README: all listed values are machine-learned estimates of what the stated method would give and should not be cited as calculations or measurements. Some random noise has been added.

With exchange and correlation described by ML-predicted HSE06, the pairwise binding energy for the first-neighbour pair formed by an empty Si lattice site and one Ta atom in an interstitial position in SiGe, ordered as zinc blende (the real alloy is random) (remark: all defects neutral) is about 2.55 eV.
For Si containing one O atom in an interstitial position attached to a single Ge3V defect (remark: all defects neutral), we find the ML-predicted HSE06 interstitial trapping energy to be about 1.38 eV.
ML-predicted HSE06 predicts the binding energy (neutral pair relative to its separate neutral parts, positive if bound) for Fe at a site normally held by Ge with an extra Mn atom between lattice sites as its nearest neighbour in Ge to be 2.8 eV.
The ML-predicted HSE06 result for the association energy (energy released on pairing, with all species neutral) of substitutional C on the Ge site and Li occupying one Ge site on neighbouring sites in germanium is 0.99 eV.
Q: What is the ML-predicted HSE06 trap binding energy (last interstitial only, all species neutral, positive if trapped) for Li at an interstitial site held at a vacancy with four N on neighbouring lattice sites in germanium? A: 2.0 eV.
The ML-predicted HSE06 neutral-pair binding energy (positive when the pair is more stable than its separate neutral parts) for a complex of a substitutional Cl atom and Cr substituting for Ge at nearest-neighbour separation in germanium is 1.50 eV.
In the case of the Br-on-Ge substitution immediately neighbouring S substituting for Ge in germanium, the association energy (energy released on pairing, with all species neutral) from ML-predicted HSE06 is 2.0 eV.
The ML-predicted HSE06 prediction for the binding energy (cost of moving the two defects far apart, all species neutral) of substitutional As on the Si site immediately neighbouring Ta substituting for Si in SiGe, ordered as zinc blende (the real alloy is random) is about 0.74 eV.
As for germanium containing one Hf atom in an interstitial position attached to the vacancy-centred SiV cluster, the trap binding energy (last interstitial only, all species neutral, positive if trapped) with ML-predicted HSE06 comes out at 3.4 eV.
ML-predicted HSE06 predicts the total cluster binding energy for a vacancy whose nearest neighbours include two P and one Ga in germanium (remark: all defects neutral) to be 3.4 eV.
In the ML-predicted HSE06 description of the vacancy-dopant cluster NSi3V in Ge, the total binding energy (neutral cluster relative to all its separate neutral parts, positive if bound) is 1.4 eV.
In the case of a single Ta interstitial in the first coordination shell of an interstitial Ti atom in Si, the pair dissociation energy (energy needed to split the neutral pair into isolated neutral defects) from ML-predicted HSE06 is 1.62 eV.
